A fitted model's guesses for possibly hypothetical materials.

Q: What does ML-HSE06 + SOC give for the In0.1875Al0.8125As0.4375Sb0.5625/InxGa1−xAs (x = 0.6875) heterojunction (substrate: InAs(001)) (remark: this method failed a lab check)?
A: The Ec(In0.6875Ga0.3125As) - Ec(In0.1875Al0.8125As0.4375Sb0.5625) is -1.22 eV.

Task: estimate the ML-r²SCAN+rVV10 result for FeNi3BaO8 (C2/m, no. 12).
Answer: estimated energy gap 0.43 eV